Every entry in this file is a machine-learned estimate of what the listed functional would return, not a calculated or measured result. Some random noise has been added.

In the case of a pair of adjacent defects in germanium comprising a monovacancy and Se on the Ge sublattice, the pair binding energy (neutral charge states, negative if unbound) from ML-predicted HSE06 is 2.4 eV.
According to ML-predicted r2SCAN, the work of adhesion (energy per area to part the interface into relaxed surfaces, leaving the impurity where the energy is lower) for the interface between Au(001) and scheelite-type HfGeO4(001) containing 11.1 S atoms per square nanometre (remark: not checked against measurements) equals 0.0 J/m2.
Density functional theory with ML-predicted HSE06 puts the defect-defect binding energy for a single Ge vacancy next to a single Be atom replacing Ge in SiGe, ordered as zinc blende (the real alloy is random) (remark: all defects neutral) at -0.1 eV.
The ML-predicted HSE06 data give the cumulative binding energy for a vacancy whose nearest neighbours include one Al and three Sb in silicon (remark: all defects neutral) as 6.2 eV.
According to ML-predicted r2SCAN+rVV10, the relaxed work of separation (cost per unit area of detaching the film, with the impurity on the more favourable face) for the Bi(0001)/zircon-type YVO4(100) interface with C impurities at 3.7e14 cm⁻² (remark: this method failed a lab check: a work of adhesion's change between two substrates) equals 0.15 J/m2.
Density functional theory with ML-predicted r2SCAN+rVV10 puts the impurity-modified work of separation for the Sn(100)/MoO2(010) (tugarinovite structure) boundary decorated with 12.1 atoms/nm² of Cl (remark: this method has passed no lab check, and failed one on pairs that react) at 0.76 J/m2.
With exchange and correlation described by ML-predicted r2SCAN, the film-substrate work of separation (including relaxation, with the impurity remaining on the surface where it is more stable) for a layer of Co(0001) on a substrate of rutile-type TiO2(100) with 0.47 ML of Cl sandwiched between them (remark: not checked against measurements) is 0.15 J/m2.
